{"compound": "triclinic Cu4O4N", "space_group": "P-1", "method": "ML-r²SCAN+U", "energy of formation [eV/atom]": -0.54}
{"compound": "Sc3Au4Al", "space_group": "Im-3m", "method": "ML-r2SCAN", "energy of formation [eV/atom]": -0.76}
{"compound": "monoclinic Li4FeIrO6", "space_group": "C2", "method": "ML-HSE06", "energy of formation [eV/atom]": -1.66}
{"compound": "rhombohedral Sr3Ca2Ga9", "space_group": "R-3m", "method": "ML-r2SCAN", "energy of formation [eV/atom]": -0.50}